Estimates, from a fitted model

# ML-estimated Debye temperature [kelvin]; ML-estimated bulk modulus [GPa]; ML-estimated energy of formation [eV per atom]; ML-estimated hardness [GPa]; ML-estimated volume per atom V₀ [Å³ per atom]
Eu₃Al₂As₄ 256 52 -1.18 4.0 26
CsDyHg2S3 162 36.0 -1.22 1.3 28
In2PbF2 152 35.3 -1.47 1.2 21
tetragonal Ba₂CuTe₀.₃₆Mo₀.₆₄O₆ [I4/m] 359 108 -2.31 7.1 13.6
HoPrPtV 189 78 -0.59 3.0 23
Ge3Tl7 106 36.0 0.07 0.76 27
ScPd₁₅Pt₃ 273 196 -0.17 1.5 15.0
SbAu 151 68 -0.05 1.5 23
PrCo₁.₈As₁.₉₂P₀.₀₈ 311 83 -0.81 5.0 16.9
SrGdNiO₄ 408 135 -2.70 7.4 12.7
BaGdAgTe₃ 173 37.2 -1.41 1.5 32
BaSc₂As₂ 288 57 -1.28 4.1 25
FeMo₇ 439 263 0.03 7.1 15.1
As₁₂Ir₄La 326 144 -0.59 9 18.7
TaTiNbGa 289 158 -0.29 6.3 16.9
Ba₂V₆O₁₇ 350 61 -2.62 4.5 13.6
Ga4CoFeMnPd 329 136 -0.33 4.2 13.4
In₁.₉Cr₀.₁Te₃ 153 25.3 -0.43 1.6 35
YbPd₂Bi 155 106 -0.78 2.1 19.6
LaFe₄Si₁₂ 665 149 -0.36 11 13.9
Ga₄Gd₂Tm 269 72 -0.70 3.4 22
Nb₂ZnSe₄ 254 78 -0.94 3.2 21
ErTl₂Pd 173 84 -0.54 2.2 22
Ti3CdO 380 146 -1.21 6.6 14.7
Cu₄GeGa₈ 315 95 -0.12 5.4 15.5
FeBiAsS₄ 232 37.4 -0.37 1.4 22
Zn3Pt7 270 218 -0.39 3.4 14.7
Sc₅As₃ 380 92 -1.27 6.6 19.9
LuCu₄Pt 272 145 -0.38 6.1 14.3
CsYCdTe₃ 143 19.7 -1.23 1.3 37
TbPtSb 251 114 -1.28 4.8 23
Mg₃In₁₈B₂ 162 46.4 -0.04 1.4 24